Surrogate-model predictions

MoSi₂(001)/FeSi(100) junction
functional: surrogate r2SCAN+rVV10
remark: this method failed a lab check: work of separation
work of separation (WoS): 4.52 J/m2

Pm-3m ScAl3(100) on I41/a BaMoO4(001)
functional: surrogate r2SCAN+rVV10
remark: this method failed a lab check: work of separation
work of separation (WoS): 1.17 J/m2